amorphous SnGeLaOx (Sn:Ge:La = 77:13:10); ML-r2SCAN+rVV10 (remark: a learned potential made the glass); Young's modulus: 113 GPa
In4AsTe3 in Pm-3m; ML-r2SCAN+rVV10; predicted band gap: 0.00 eV
amorphous Si-Ba-B-O-N (cation ratio Si:Ba:B = 43:40:17, N/(N+O) = 0.21); ML-r²SCAN (remark: a learned potential made the glass); static dielectric constant: 10.3
rock-salt NaI(110) deposited on tetragonal PbTiO₃(210); ML-r2SCAN+rVV10 with HSE06 band edges; valence offset (film less substrate): 0.14 eV
InₓAl₁₋ₓP (x = 0.25)/In₀.₀₆₂₅Al₀.₉₃₇₅As₀.₆₂₅P₀.₃₇₅ heterojunction grown on GaAs(110); ML-HSE06 + SOC (remark: this method failed a lab check); electron barrier from the first layer into the second: 0.04 eV
amorphous Si-Al-O-N (cation ratio Si:Al = 66:34, N/(N+O) = 0.65); ML-r²SCAN (remark: a learned potential made the glass); static dielectric constant: 8.3
CuAlO₂ (cuprous aluminate) in P6₃/mmc, (10-10) face, from the bulk band edges; ML-r²SCAN; ionization potential: 5.25 eV
I4/mmm Ba4As2O(001) on P-3m1 SrMg2N2(0001); ML-r2SCAN+rVV10 (remark: this method failed a lab check); work of separation: 0.68 J/m²
Zr₂TiIn₂Ge₂C₃ in Fdd2; ML-r²SCAN (remark: without LO-TO splitting); highest zone-center phonon: 715 cm-1
Li₁₅TaNb₄S₂₀ in P-42m, (100) face; ML-r²SCAN; surface energy: 0.31 J/m2
AgHfO(AsO₄) in C2/c; ML-r²SCAN; electron effective mass: 0.44 m_e
amorphous ZrAlOx (Zr:Al = 75:25); ML-r2SCAN+rVV10 (remark: a learned potential made the glass); formation energy: -3.57 eV/atom